Surrogate-model predictions

4H-SiC (space group P63mc), Ga on C's site next to interstitial Mn
functional: estimated HSE
complex binding energy for (Ga_C–Mn_i) (q = -1) from Ga_C (q = -1) + Mn_i (q = 0) (> 0 is attractive): 0.4 eV

sapphire (Al2O3), complex formed by a tantalum dopant on an aluminum site and an yttrium dopant on an aluminum site (TaAl–YAl)
functional: ML-estimated HSE
complex binding energy for (Ta_Al–Y_Al) (q = -3) from Ta_Al (q = -3) + Y_Al (q = 0) (> 0 is attractive): 0.82 eV